Estimates for ideal, clean interfaces

crystal & method & remark & interfacial work of separation [J/m²] \\
\hline
Pb(001) on an ilmenite-type MgTiO$_3$(10$\bar{1}$4) substrate & ML-estimated r²SCAN+rVV10 & this method failed a lab check: a work of adhesion's change between two substrates & 0.41 \\
PtAs$_2$(110) with a PtCoO$_2$(01$\bar{1}$2) overlayer & ML-estimated r²SCAN+rVV10 & this method failed a lab check: work of separation & 1.62 \\
Ru(10$\bar{1}$0) with a NbB$_2$(0001) overlayer & ML-estimated r²SCAN+rVV10 & - & 6.07 \\
ThNi$_2$(0001) with a Bi(0001) overlayer & ML-estimated r²SCAN+rVV10 & - & 1.94 \\
trigonal GeO$_2$(10$\bar{1}$0) with an Ir(110) overlayer & ML-estimated r²SCAN+rVV10 & this method failed a lab check: work of separation & 3.06 \\
Ru(10$\bar{1}$0) with a NbIr(101) overlayer & ML-estimated r²SCAN+rVV10 & - & 5.26 \\
I-42m Cu2CdGeTe4(110) on I-42d CdSnP2(110) & ML-estimated r²SCAN+rVV10 & - & 0.92 \\
AlP(111)B with an InSe(0001) (P6$_3$/mmc) overlayer & ML-estimated r²SCAN+rVV10 & - & 0.21 \\
ThNi$_2$(0001) with an YB$_4$(100) overlayer & ML-estimated r²SCAN+rVV10 & - & 3.62 \\
YI$_3$(0001) with a NbSe$_2$(0001) overlayer & ML-estimated r²SCAN+rVV10 & this method failed a lab check: work of separation & 0.21 \\
Fd-3m La2Sn2O7(100) on I41/a CaZnF4(001) & ML-estimated r²SCAN+rVV10 & - & 0.98 \\
La(111) on an orthorhombic perovskite-type LaScO$_3$(100) substrate & ML-estimated r²SCAN+rVV10 & this method failed a lab check: a work of adhesion's change between two substrates & 1.56 \\